ML-r²SCAN with HSE06 band edges gives Zr on La's site in Sr2LaTaO6 in P21/c (remark: further charges may be stable) a transition level ε(0/-1) measured from the VBM of 5.19 eV.